Machine-learning estimates, not calculations

{"compound": "monoclinic HfO2", "system": "W_Hf-Ni_i complex", "method": "ML-predicted HSE06", "binding energy (positive if they attract) (W_Hf(-1) + Ni_i(-1) → W_Hf–Ni_i(-2)) [eV]": 0.92}